Estimates for ideal, clean interfaces

| Formula | Method | Remark | Interface separation energy [J/m2] |
|---|---|---|---|
| Pm-3m TmAu(110) on P4/mbm RbAlF4(001) | ML-estimated r2SCAN+rVV10 | this method failed a lab check: work of separation | 0.3 |
| NiB(111)/NbPd3(001) stack | ML-estimated r2SCAN+rVV10 | - | 4.04 |
| Ti(10-10)/Ba2CaWO6(001) stack | ML-estimated r2SCAN+rVV10 | this method failed a lab check: work of separation | 2.61 |
| Th(100)/Na4OI2(001) stack | ML-estimated r2SCAN+rVV10 | this method failed a lab check: work of separation | 0.29 |
| NaI(110)/CuInTe2(110) stack | ML-estimated r2SCAN+rVV10 | - | 0.47 |
| R32 Ni3S2(10-11) on Pm-3m KMgH3(100) | ML-estimated r2SCAN+rVV10 | this method failed a lab check: work of separation | 0.73 |
| TaTe2(20-1)/LiPd(0001) stack | ML-estimated r2SCAN+rVV10 | - | 1.63 |
| V5Si3(101)/SrSb2O6(11-20) stack | ML-estimated r2SCAN+rVV10 | this method failed a lab check: work of separation | 3.39 |